To the reader: each result here is what a machine-learned model estimates the named functional would give, not a calculation or measurement. Some random noise has been added.

For interstitial C next to interstitial W in diamond cubic Si (Fd-3m), the ML-hybrid DFT (HSE06) binding energy E_b (neutral pair from neutral constituents, positive if bound) is 1.5 eV.
The ML-hybrid DFT (HSE06) functional places the E_bind (positive if bound) for neutral defects for Ni on Si's site next to interstitial Fe in diamond cubic Si (Fd-3m) at about 1.8 eV.
Next is the Al_i defect bound to a complex of one vacancy and three Sn on adjoining lattice sites in silicon-I (remark: all defects neutral), where ML-hybrid DFT (HSE06) puts the stepwise interstitial binding energy at about 3.17 eV.
With ML-hybrid DFT (HSE06), the interstitial-to-cluster binding energy for Ta at an interstitial site added to a cluster of four Sb substituted next to a vacancy in diamond-cubic Ge (Fd-3m) (remark: all defects neutral) is 1.7 eV.
Next is the Al_i defect added to the vacancy-dopant cluster In4V in silicon, where ML-hybrid DFT (HSE06) puts the sequential binding energy (energy with which the preformed neutral cluster holds one further neutral interstitial) at 1.6 eV.
